According to ML-r2SCAN+D4, the (0001) surface plane of La2Pd2SiP (space group #187) has a surface formation energy of 1.46 J m⁻².
At the ML-r2SCAN with hybrid band edges level, the a-Lu0.6Si0.4O1.7/GaN insulator-semiconductor interface (remark: a learned potential made the glass; this method failed a lab check) shows an electron tunneling barrier of 2.52 eV.
At the ML-r2SCAN with HSE06 band edges level, a Mg atom occupying a La lattice site in La2Pt2O7 (space group #12) (in the growth that favours it most) (remark: further charges may be stable) shows a formation energy (E_F = E_g/2) of 1.14 eV.
According to ML-DFT (r2SCAN), Pd2AuAl2 (space group #139) has a G of 41.6 GPa.
At the ML-r2SCAN with HSE06's shift level, amorphous Hf-Ti-Y-O (cation ratio Hf:Ti:Y = 39:38:23) (remark: a learned potential made the glass; this method failed a lab check) shows an estimated optical band gap (Tauc) of 4.34 eV.
At the ML-RPBE level, the (110) surface of Mg2Au5SiB2 (space group P4/mbm) shows a hydrogen adsorption energy calculated with the RPBE functional of -0.14 eV.
According to ML-r2SCAN+rVV10, amorphous calcium-germanium-tellurium (55 at.% Ca, 27 at.% Ge and 18 at.% Te) (remark: a learned potential made the glass) has a formation energy per atom of -0.71 eV atom⁻¹.
At the ML-r2SCAN+U level, UMoAsO6 (space group R3) shows a bulk modulus K of 71 GPa.
According to ML-GW (G0W0 from HSE06), GeVSe3 (space group #2) has an estimated energy band gap of 1.38 eV.
At the ML-r2SCANh level, K2Nb2OSeF8 (space group #85) (remark: without LO-TO splitting) shows a highest phonon wavenumber at q = 0 (without LO–TO splitting) of 897 cm-1.
At the ML-DFT (r2SCAN) level, the (20-21) surface plane of ZrSn2 (space group #191) shows a surface formation energy of 0.78 J m⁻².
At the ML-r2SCAN+rVV10 level, the Ni(001)–NaTaO3(001) (orthorhombic perovskite structure) interface (remark: this method failed a lab check) shows an interfacial cleavage energy of 1.47 J m⁻².
At the ML-r2SCAN+rVV10 with HSE06 band edges level, rhombohedral NaYS2(10-14)/fergusonite GdNbO4(110), fit 2 (remark: 4f levels left out) shows a VBM of the film relative to the substrate of 1.73 eV.
At the ML-r2SCAN+rVV10 with HSE06 band edges level, F-43m SiC(110) on R-3 ScCl3(0001) shows a VBM of the film relative to the substrate of 2.50 eV.
According to ML-DFT (r2SCAN), the (301) surface plane of Ti2W2MoC5 (space group #12) has a work function φ of 3.89 eV.
According to ML-DFT (r2SCAN), CuTaO3 (space group #12) has a direction-averaged phonon thermal conductivity of the isotopically pure crystal at 300 K from the Boltzmann transport equation with r2SCAN of 3.3 W/m-K.
According to ML-DFT (r2SCAN), LaAl/a-HfO2, with 7 interfacial O atoms per nm² (remark: a learned potential made the glass; this method failed a lab check) has a Φ_m,eff of 3.35 eV.
According to ML-DFT (r2SCAN), TaNb4S4 (space group Pm) has a bulk modulus K of 138 GPa.
According to ML-r2SCAN+U, Cr2SiGe2O9 (space group #62) has an electron band mass of 3.8 m_0.
At the ML-r2SCAN with HSE06 band edges level, interstitial H in RhSbAs (space group P21/c) (in the growth that favours it most) (remark: further charges may be stable) shows a formation energy (E_F = E_g/2) of 1.48 eV.
According to an ML model of a learned potential, amorphous Ta-Ga-La-O (cation ratio Ta:Ga:La = 44:42:14) has a mass per unit volume of 6.03 g/cc.
At the ML-r2SCAN+rVV10 level, GeAs2S5 (space group #2) shows a m_h* of 1.62 m_0.
According to ML-r2SCAN+rVV10, Na3Zn4InF12 (space group #6) has an electron band mass of 0.80 m_0.
At the ML-DFT (r2SCAN) level, K2LiMnH6 (space group #225) shows a bulk modulus K of 28.5 GPa.
According to ML-DFT (r2SCAN), ZnCo2Hf (space group #139) has an estimated energy band gap of 0.00 eV.
At the ML-r2SCAN with HSE06's shift level, amorphous Si-Zr-Ca-B-O (cation ratio Si:Zr:Ca:B = 47:27:20:6) (remark: a learned potential made the glass; this method failed a lab check) shows an estimated optical band gap (Tauc) of 5.77 eV.
At the ML-hybrid DFT (HSE06) level, CsPr(TeO3)2 (space group #164) (remark: 4f levels left out) shows an estimated energy band gap of 4.60 eV.
At the ML-DFT (r2SCAN) level, the (0001) surface of BaSnRe2O6 (space group R-3) shows a surface formation energy of 0.32 J m⁻².
At the ML-DFT (r2SCAN) level, an isolated In solute atom in Cr (space group #229) shows a solution energy E_sol (elemental solute reference) of 1.23 eV.
According to ML-DFT (r2SCAN), a neutral missing Mn atom in Mn3Fe7Sb5 (space group #5) (Mn-rich) has an energy of formation of 0.40 eV.
At the ML-DFT (r2SCAN) level, Sr10GeW2O18 (space group #29) shows an ε_∞ of 3.57.
According to ML-DFT (r2SCAN), CsLiTiO3 (space group #63) has a direction-averaged coefficient of linear thermal expansion (CLTE) at 300 K of 17.5 ×10⁻⁶ K⁻¹.